Estimates for ideal, clean interfaces

monoclinic HfO2(10-1) covered by PdCoO2(01-15) was studied in surrogate r2SCAN+rVV10 (remark: this method failed a lab check: work of separation), where its work of interfacial separation equals 1.67 J/m². Ga2S3(010) covered by MgPd(100) was studied in surrogate r2SCAN+rVV10 (remark: this method failed a lab check: work of separation), where its work of interfacial separation equals 1.31 J/m².